This document contains no calculations or measurements, only machine-learned estimates of what each named method would give. Some random noise has been added.

Within ML-estimated HSE06, the binding energy (cost of moving the two defects far apart, all species neutral) for a vacancy left by a missing Zn atom in the first coordination shell of a single Cl interstitial in zinc-blende ZnTe comes to 2.3 eV.
Entry for an adsorbed Zr atom as a nearest neighbour of an adsorbed S atom in monolayer MoTe2: ML-estimated HSE06 binding energy (cost of moving the two defects far apart, all species neutral) = about 1.8 eV.
For the binding energy (separated minus paired, all defects neutral) of the Cu-on-B substitution next to Bi at a site normally held by As in zinc-blende BAs, ML-estimated HSE06 yields 0.2 eV.
Our ML-estimated HSE06 estimate of the complex binding energy (sum of the two neutral formation energies minus that of the neutral pair) for substitutional Mg on the Sr site and an extra Hf atom between lattice sites on neighbouring sites in tetragonal SrTiO3 is 3.3 eV.
ML-estimated HSE06 puts the defect binding energy (pair and separate parts all uncharged, positive means bound) for the Co interstitial immediately neighbouring one Si atom in place of a host In atom in zinc-blende InP at about 0.58 eV.
Based on ML-estimated HSE06, the binding energy (neutral pair relative to its separate neutral parts, positive if bound) for the 1NN complex of the N-on-O substitution with one Se atom in place of a host O atom in monoclinic HfO2 is estimated at 0.2 eV.
Applied to the first-neighbour pair formed by a vacancy on the O sublattice and Sb on the Ti sublattice in SrTiO3 (I4/mcm), ML-estimated HSE06 gives the complex binding energy (sum of the two neutral formation energies minus that of the neutral pair) as 1.3 eV.
The ML-estimated HSE06 result for the pair stabilization energy (energy saved by combining two neutral defects into a neutral complex) of an empty Zn lattice site in zinc-blende ZnTe after capturing a single O interstitial is 1.1 eV.
For the pair binding energy (energy of the isolated neutral defects minus that of the neutral pair) of As at a site normally held by Ga and one S atom in place of a host P atom on neighbouring sites in GaP, ML-estimated HSE06 yields about 0.7 eV.
For an extra Ni atom on the monolayer immediately neighbouring Si on the Se sublattice in monolayer MoSe2, ML-estimated HSE06 gives the neutral-pair binding energy (positive when the pair is more stable than its separate neutral parts) as 1.86 eV.
